compound	space group	method	result
(0001) trigonal CuKLiO4P surface	P32	ML-RPBE	RPBE adsorption energy of CO -0.57 eV
(31-1) monoclinic RhRu2ScV4 surface	C2/m	ML-r2SCAN meta-GGA	r²SCAN adsorption energy of O -2.87 eV